Surrogate-model predictions for real and hypothetical materials

With ML-HSE06 + spin-orbit coupling, we obtain for the In$_{0.9375}$Ga$_{0.0625}$P/InAs heterojunction, strained to In$_{0.5}$Al$_{0.5}$As (001) (remark: this method failed a lab check) a VBM of In$_{0.9375}$Ga$_{0.0625}$P relative to InAs of -0.57 eV.
Calculations on amorphous Sb29S35Te23Se13 with ML-r2SCAN+rVV10 (remark: a learned potential made the glass) yield a Young's modulus E of 20.1 GPa.
With ML-r2SCAN+rVV10 with HSE06 band edges, we obtain for a cubic GaP (100)/orthorhombic GdAlO$_3$ (001) heterostructure (remark: 4f levels left out) a VBM of GaP relative to GdAlO$_3$ of 3.22 eV.
Calculations on tetragonal RuO$_2$ (100) deposited on rhombohedral TlSbTe$_2$ (10$\bar{1}$4) with ML-r2SCAN+rVV10 with HSE06 band edges (remark: this method failed a lab check) yield an n-type Schottky barrier of 0.15 eV.
Calculations on a Cu (111)/tetragonal zirconia-type ZrO$_2$ (101) stack with ML-r2SCAN+rVV10 (remark: this method failed a lab check) yield a work of interfacial separation per unit area of 0.92 J m⁻².
With ML-r2SCAN+rVV10 with HSE06 band edges, we obtain for interstitial Tl in CsLa2TlS4 (R-3m) (remark: further charges may be stable) a charge-state transition level (+1/0) referenced to the VBM of 2.12 eV.
Calculations on Sb vacancy in YPdSb (F-43m) with ML-DD-RSH-CAM (remark: further charges may be stable) yield a charge-state transition level (+1/0) referenced to the VBM of 0.17 eV.
With ML-HSE06 + spin-orbit coupling, we obtain for the Si$_{0.28125}$Ge$_{0.71875}$/Si$_{0.75}$Ge$_{0.25}$ heterojunction, strained to Ge (001) (remark: this method failed a lab check) a VBM of Si$_{0.28125}$Ge$_{0.71875}$ relative to Si$_{0.75}$Ge$_{0.25}$ of 0.23 eV.
Calculations on Mn3Tl3S8 (R-3m) with ML-r2SCAN yield a modulus of elasticity in shear of 15.6 GPa.
Calculations on monoclinic Al6 La4 O15 (C2/c) with ML-r2SCAN yield a modulus of elasticity in shear of 49 GPa.
With ML-r2SCAN, we obtain for monoclinic ordered Ba$_{1.5}$Sr$_{0.5}$CaZr$_{0.5}$Ti$_{1.5}$O$_7$ (P2$_1$) a predicted bandgap of 2.70 eV.
Calculations on amorphous S62P38 oxynitride with 56% N with ML-r2SCAN+rVV10 (remark: a learned potential made the glass) yield a Young's modulus E of 70 GPa.
Calculations on BaCu2F8 (I-4) (temperature: 300) with ML-r2SCAN yield an isotopically pure average lattice thermal conductivity at room temperature (r2SCAN, BTE) of 0.68 W m-1 K-1.
With ML-r2SCAN+rVV10 with HSE06 band edges, we obtain for I4/mmm Y2BiO2(101) on Pbca HfO2(011) (remark: this method failed a lab check) an n-type Schottky barrier of 1.56 eV.
Calculations on the Td-MoTe$_2$/ML GaTe contact with ML-r2SCAN+rVV10 with HSE06 band edges (remark: this method failed a lab check) yield an n-type Schottky barrier of 1.21 eV.
With ML-r2SCAN+rVV10, we obtain for an orthorhombic TaB (010)/rhombohedral ZnTiO$_3$ (10$\bar{1}$4) junction, fit 2 (remark: this method failed a lab check) an interface separation energy of 2.93 J m⁻².
Calculations on a Sn/CdS (10$\bar{1}$0) stack with ML-r2SCAN yield a γ$_{int}$ of 0.38 J m⁻².
Calculations on rhombohedral Rh3 S2 Tl2 (R$\bar{3}$m) with ML-r2SCAN yield a ΔH$_f$ of -0.42 eV/atom.
Calculations on a CuZn (110)/Li$_2$O (111) stack with ML-r2SCAN+rVV10 (remark: this method failed a lab check) yield a work of interfacial separation per unit area of 0.53 J m⁻².
With ML-r2SCAN, we obtain for Sc2AgP (P21/m) a Drude plasma energy ħΩ_p of 2.88 eV.
Calculations on tetragonal Cd2 O1 S1 (I$\bar{4}$2d) with ML-r2SCAN and r2SCAN+rVV10 yield an ε$_{inf}$ of 6.09.
With an ML model of a dielectric-dependent hybrid + spin-orbit coupling, we obtain for the AgNbO$_3$/K$_{0.5}$Ag$_{0.5}$Ta$_{0.5}$Sb$_{0.5}$O$_3$ heterojunction, strained to CaSnO$_3$ (001) (remark: this method failed a lab check) a VBM of AgNbO$_3$ relative to K$_{0.5}$Ag$_{0.5}$Ta$_{0.5}$Sb$_{0.5}$O$_3$ of 0.96 eV.
Calculations on IrCrF5·2H2O (Imma) with ML-r2SCAN+U and HSE06 yield a static k value of 5.19.
With ML-r2SCAN, we obtain for amorphous Ta54Si26Y20 oxynitride with 39% N (remark: a learned potential made the glass) an E$_{form}$ of -2.29 eV/atom.
With ML-r2SCAN+rVV10 with HSE06 band edges, we obtain for an orthorhombic CaZrO$_3$ (100)/hexagonal CdS (10$\bar{1}$0) heterostructure a VBM of CaZrO$_3$ relative to CdS of -1.56 eV.
With ML-r2SCAN+rVV10 with HSE06 band edges, we obtain for P on the S site ($\mathrm{P_{S}}$) in trigonal ordered ZnS$_{0.5}$Se$_{0.5}$ (P3m1) (defect formation energy minimized over growth conditions) (remark: further charges may be stable) a formation energy with the Fermi level at midgap of 0.46 eV.
Calculations on monoclinic Ba5 Cu1 Mo4 O18 (C2) with ML-HSE06 yield a predicted bandgap of 3.45 eV.
Calculations on amorphous Ge13Si20Se57S10 with ML-r2SCAN with HSE06's shift (remark: a learned potential made the glass; this method failed a lab check) yield a predicted optical gap E$_{opt}$ from Tauc extrapolation of 1.95 eV.
Calculations on a-Se$_{36}$Ge$_{30}$As$_{19}$S$_{15}$ with ML-r2SCAN+D3 (remark: a learned potential made the glass) yield an E$_{form}$ of -0.11 eV/atom.
With ML-r2SCAN, we obtain for tetragonal Cr3 V2 (I4/mmm) a ΔH$_f$ of 0.02 eV/atom.
Calculations on interstitial Ra ($\mathrm{Ra_{i}}$) diffusion in cubic O3 Ra1 Sn1 (Pm$\bar{3}$m) (ion charge: 2, path: the easiest) with ML-HSE06 on a learned potential's paths yield a migration barrier of 0.64 eV.
Calculations on Al on Zn's site in BaZnGaF7 (P21/c) (in the growth that favours it most) with ML-r2SCAN with HSE06 band edges (remark: further charges may be stable) yield a formation energy with the Fermi level at midgap of -0.92 eV.